Values estimated by a neural network

Si₇₃Ni₁₃Mg₈As₆ glass was studied in ML-r²SCAN+rVV10 (remark: a learned potential made the glass), where its Young's modulus equals 95 GPa.

Ra2Ca2P2O [I4/mmm] was studied in ML-r²SCAN+rVV10, where its mean electron mass equals 0.258 electron masses.

Within ML-r²SCAN+rVV10 with HSE06 band edges, Hᵢ in magnesium zinc selenide Mg₃ZnSe₄ [P4̄3m] (Δμ at the growth limit of lowest defect ΔHf) (remark: further charges may be stable) is found to have a formation energy with Fermi level in mid gap of 1.90 eV.

Within ML-r2SCAN, BiLu₂Se₃Cl₃ [P2₁/m] is found to have an electronic permittivity by r2SCAN of 5.65.

Fe3Pd on amorphous HfSiO4 was studied in ML-r2SCAN (remark: a learned potential made the glass; this method failed a lab check), where its effective work function equals 4.53 eV.

Within ML-HSE06, TiCu6Ge7O24 [Im-3] is found to have a predicted band gap of 1.75 eV.

Within ML-r²SCAN+U, AgZnCrF6 [P-31c] (remark: without LO-TO splitting) is found to have a top optical phonon of 555 cm⁻¹.

amorphous Y0.6Ti0.4O1.7 on Ge7Sn was studied in ML-r²SCAN with hybrid band edges (remark: a learned potential made the glass; this method failed a lab check), where its electron barrier equals 2.49 eV.

Within ML-r²SCAN+rVV10, the interface between Al(111) and VN(001) (remark: this method failed a lab check) is found to have a work of separation of 1.45 J/m².

Within ML-r²SCAN+rVV10, the copper cobalt selenide CuCoSe₂ [R3m] is found to have a predicted band gap of 0.00 eV.

Within ML-r2SCAN, the (11-20) surface of NaSbO3 [R-3] (from the bulk band edges) is found to have an ionization potential of 8.04 eV.

Within ML-r2SCAN, the magnesium rhodium silver boride MgRh₂AgB [P4/mmm] is found to have a plasma frequency of 2.42 eV.

Within ML-r2SCAN, the strontium ytterbium fluoride Sr₂Yb₃F₁₀ [Fm3̄m] is found to have an energy of formation of -3.92 eV per atom.

Within ML-r²SCAN+rVV10, WO₃-GeO₂-B₂O₃ glass (molar ratio 73.1:25.4:1.5) (remark: a learned potential made the glass) is found to have a Young's modulus of 38.2 GPa.

Within ML-r2SCAN, a (112̄0)-oriented surface of WSc₂ intermetallic [P6₃/mmc] is found to have a work function of 3.35 eV.

Hg dissolved in Co (hcp) at 550 K was studied in ML-r2SCAN, where its free energy of segregation to grain boundaries equals -0.64 eV.

In₂Sb₂C₄N₂H₁₆S₇ [C2/c] was studied in ML-r²SCAN+rVV10, where its mean electron mass equals 1.79 electron masses.

the strontium aluminum oxide SrAl₂O₄ [P6₁22] was studied in ML-r2SCAN, where its static permittivity equals 9.8.

Within ML-r2SCAN, La and Zr on each other's sites in lanthanum zirconium sulfide La₂ZrS₅ [Pnma] (charge: 0) is found to have an energy to exchange two nearby atoms of 1.81 eV.

Within ML-r2SCAN, Sr3TeSe2 [P-3m1] is found to have an electronic permittivity by r2SCAN of 4.92.

Within ML-r²SCAN with HSE06 band edges, YGa on GaN(000-1) (remark: this method failed a lab check) is found to have an electron barrier of 0.66 eV.

Within ML-r2SCAN, the scandium cadmium silicide Sc₂CdSi₂ [P4/mbm] is found to have a resistivity at 300 K of 30.5 μΩ cm.

Within ML-r²SCAN+rVV10, Si₁₁H₁₁BF₂O₃P [P1̄] is found to have a predicted band gap of 2.73 eV.

Within ML-r2SCAN, Ca2Pd6SiB [R-3m] is found to have a plasma frequency of 3.53 eV.

Within ML-r²SCAN+rVV10, Ta₂O₅-Sc₂O₃ glass (molar ratio 73:27) (remark: a learned potential made the glass) is found to have a formation energy of -3.22 eV/atom.

the cesium europium chloride Cs₂EuCl₄ [I4/mmm] was studied in ML-r²SCAN+rVV10, where its hole mass equals 19.2 m_e.

Within ML-r2SCAN, Gd₄Al₂CoP₂Ru₇ [P3̄m1] is found to have a resistivity at 300 K of 56 μΩ cm.

Within ML-DD-r²SCANH with spin-orbit coupling, Zn₄AsS₂Br [I4̄] is found to have a predicted band gap of 2.86 eV.

V_Zr[0] in zirconium nitride Zr₄N₅ [I4/m] (Zr-rich chemical potentials) was studied in ML-r2SCAN, where its defect formation energy equals 5.55 eV.

Within an ML model of a dielectric-dependent hybrid with spin–orbit coupling, the β-(Al₀.₃₇₅Ga₀.₆₂₅)₂O₃/β-(Al₀.₇₅In₀.₂₅)₂O₃ heterojunction, (010) orientation, at the in-plane lattice constant of β-Al₀.₅Ga₁.₅O₃ (remark: this method failed a lab check) is found to have an electron barrier from the first layer into the second of -0.04 eV.

Ni and C on each other's sites in chromium nickel carbide CrNiC [Pbcm] (charge: 0) was studied in ML-r2SCAN, where its energy to exchange two nearby atoms equals 1.96 eV.

A (101)-oriented surface of magnesium nitride MgN [I4₁/amd] was studied in ML-RPBE, where its adsorption energy of N by RPBE equals 0.99 eV.